{"formula": "γ-AgI(110) on a cubic GaP(100) substrate", "xc": "ML-r2SCAN+rVV10", "remark": "this method failed a lab check", "W_sep [J/m2]": 0.70}
{"formula": "orthorhombic Ag₃AsS₄(110) on a monoclinic Pt₆Si₅(001) substrate", "xc": "ML-r2SCAN+rVV10", "remark": "this method failed a lab check", "W_sep [J/m2]": 1.53}
{"formula": "Fm-3m LaBi(100) on Pbcn BiVO4(010)", "xc": "ML-r2SCAN+rVV10", "remark": "this method failed a lab check", "W_sep [J/m2]": 0.88}
{"formula": "rhombohedral LaAlO₃(112̄0) on a hexagonal AlN(0001)A substrate", "xc": "ML-r2SCAN+rVV10", "remark": "this method failed a lab check", "W_sep [J/m2]": 3.37}
{"formula": "cubic BaO(100) on a cubic CaF₂(111) substrate", "xc": "ML-r2SCAN+rVV10", "remark": "this method failed a lab check", "W_sep [J/m2]": 0.37}
{"formula": "zircon-type HfSiO₄(110) on a CsCl-type YbIn(110) substrate", "xc": "ML-r2SCAN+rVV10", "remark": "this method failed a lab check", "W_sep [J/m2]": 1.50}
{"formula": "cubic LaB₆(111) on a monoclinic Pd₅B₂(100) substrate", "xc": "ML-r2SCAN+rVV10", "remark": "this method failed a lab check", "W_sep [J/m2]": 2.46}
{"formula": "cubic NbC(100) on a cubic CdF₂(110) substrate", "xc": "ML-r2SCAN+rVV10", "remark": "this method failed a lab check", "W_sep [J/m2]": 1.33}